At the ML-PBEsol + spin-orbit coupling level, Zn₂InCu₂Sn₃ (space group C2/m) shows an intrinsic resistivity at 300 K of 15.3 uOhm cm. At the ML-r2SCAN meta-GGA level, the (111) facet of CeCo₂Ge (space group Fm3̄m) shows a work function of 3.16 eV. At the ML-HSE06 + spin-orbit coupling level, an In₀.₆₂₅Al₀.₁₈₇₅Ga₀.₁₈₇₅As/In₀.₁₈₇₅Al₀.₈₁₂₅N₀.₉₃₇₅Sb₀.₀₆₂₅ heterostructure, coherently strained to (001)-oriented AlAs₀.₆₂₅P₀.₃₇₅ (remark: this method failed a lab check) shows a valence-band edge of In₀.₆₂₅Al₀.₁₈₇₅Ga₀.₁₈₇₅As above that of In₀.₁₈₇₅Al₀.₈₁₂₅N₀.₉₃₇₅Sb₀.₀₆₂₅ of 1.12 eV. At the ML-r2SCAN+rVV10 level, the (111) facet of KSrAsO₄ (space group Pnma) shows a surface energy of 0.81 J m-2. At the ML-r2SCAN meta-GGA level, Al₃Ge₂Sb₂ (space group R3) shows a predicted VBM–CBM gap of 0.00 eV. According to ML-r2SCAN+rVV10, amorphous silicon-antimony-tellurium-selenium (20 at.% Si, 51 at.% Sb, 26 at.% Te and 3 at.% Se) (remark: a learned potential made the glass) has an energy of formation from the elements of 0.08 eV per atom. At the ML-r2SCAN+rVV10 level, SnH (2L) (remark: this method failed a lab check) shows a W_sep of 0.279 J m-2. At the ML-r2SCAN+rVV10 with HSE06 band edges level, iridium oxide (110)/ML MoSSe (Se side down) (remark: this method failed a lab check) shows a Schottky barrier to the conduction band of 1.71 eV.